Predictions of a model fitted to DFT:

ML-r²SCAN+rVV10 run on amorphous Si65La24Sr11 oxide (remark: a learned potential made the glass) finished: Young's modulus (Y) = 69 GPa
ML-r²SCAN+rVV10 run on amorphous Si69B23Zr8 oxide (remark: a learned potential made the glass) finished: Young's modulus (Y) = 54 GPa
ML-r²SCAN+rVV10 run on amorphous Si42Sc37B21 oxide (remark: a learned potential made the glass) finished: Young's modulus (Y) = 75 GPa
ML-r²SCAN+rVV10 run on a-Si-Al-B-O-N (cation ratio Si:Al:B = 69:19:12, N/(N+O) = 0.35) (remark: a learned potential made the glass) finished: Young's modulus (Y) = 126 GPa
ML-r²SCAN+rVV10 run on amorphous zirconium hafnium titanium oxide (Hf/(Zr+Hf+Ti) = 0.12, Ti/(Zr+Hf+Ti) = 0.04) (remark: a learned potential made the glass) finished: Young's modulus (Y) = 141 GPa
ML-r²SCAN+rVV10 run on a-Ti0.48Sr0.4Ta0.12Ox (remark: a learned potential made the glass) finished: Young's modulus (Y) = 79 GPa
ML-r²SCAN+rVV10 run on amorphous Ti60Lu26Zr9Sr5 oxide (remark: a learned potential made the glass) finished: Young's modulus (Y) = 118 GPa
ML-r²SCAN+rVV10 run on amorphous Si45Ge34Co21 oxide (remark: a learned potential made the glass) finished: Young's modulus (Y) = 56 GPa